V3Mn (Immm) by ML-r²SCAN -> reflectance (450 nm) 56.7 %